1. V₈Cu₂GeSb₃Mo₄C₃ [R3̄m, #166]: ML-DFT (r2SCAN) interband contribution to ε2 at 0.75 eV 54
2. tetragonal AlGaAs₂(112) [zincblende (110)] on orthorhombic Ca₂SnO₄(010): ML-r2SCAN+rVV10 with HSE06 band edges CBO (AlGaAs₂ relative to Ca₂SnO₄) -0.01 eV
3. Sb₂RhMn [Fm3̄m, #225]: ML-DFT (r2SCAN) volume 20.0 Å3/atom
4. Al₂MgSe₄ [P4̄2m, #111]: ML-r2SCAN+rVV10 effective hole mass parallel to the ab plane 0.98 m_0